Ag₂CdGeS₄ (space group I4̄2m), germanium vacancy (V_Ge), at the defect's most favorable μ limit by ML-r²SCAN with HSE06 band edges (remark: further charges may be stable) → formation energy for E_F in the middle of the band gap 2.69 eV
magnesium sulfide (space group P6₃/mmc), sodium atom occupying a magnesium lattice site (Na_Mg) by an ML model of the study of a defect (r²SCAN+rVV10, against HSE06's band edges, with one trapped carrier's self-interaction removed) (remark: further charges may be stable) → defect formation energy for a midgap Fermi level, minimized over the allowed atomic chemical potentials -0.31 eV
copper indium diselenide (space group I4̄2d), tin atom occupying an indium lattice site (Sn_In), at the defect's most favorable μ limit by ML-r²SCAN with HSE06 band edges (remark: further charges may be stable) → formation energy for E_F in the middle of the band gap 0.18 eV
calcium magnesium metasilicate (space group C2/c), phosphorus atom occupying a silicon lattice site (P_Si), at the defect's most favorable μ limit by ML-r²SCAN with HSE06 band edges (remark: further charges may be stable) → formation energy for E_F in the middle of the band gap 0.45 eV
Cs₂CeTe₃Pd₂O₁₆ (space group R3̄m), niobium atom occupying a tellurium lattice site (Nb_Te) by an ML model of the study of a defect (r²SCAN, against HSE06's band edges) (remark: further charges may be stable) → defect formation energy for a midgap Fermi level, minimized over the allowed atomic chemical potentials 1.83 eV
lanthanum bromide (space group P6₃/m), lanthanum self-interstitial (Laᵢ), at the defect's most favorable μ limit by ML-r²SCAN+rVV10 with HSE06 band edges (remark: further charges may be stable) → formation energy for E_F in the middle of the band gap -1.51 eV
BaZnSe₂ (space group I4̄2d), selenium-on-zinc antisite defect (Se_Zn), at the defect's most favorable μ limit by ML-r²SCAN+rVV10 with HSE06 band edges (remark: further charges may be stable) → formation energy for E_F in the middle of the band gap 1.02 eV
TaAsO₄ (space group Pna2₁), silicon atom occupying an arsenic lattice site (Si_As) by an ML model of the study of a defect (r²SCAN, against HSE06's band edges) (remark: further charges may be stable) → defect formation energy for a midgap Fermi level, minimized over the allowed atomic chemical potentials 2.01 eV